1. In(101)/KCl(001) interface: ML-r²SCAN+rVV10 with HSE06 band edges electron barrier 2.68 eV
2. In/3C-SiC(100) interface: ML-DFT-r2SCAN interface energy 1.63 J/m²
3. Ru$_{2}$MgHf (space group #123): ML-DFT-r2SCAN estimated band gap 0.00 eV
4. Fddd Sc2Se3(111) on Fd-3m C(111): ML-r²SCAN+rVV10 with HSE06 band edges valence offset (film less substrate) 0.90 eV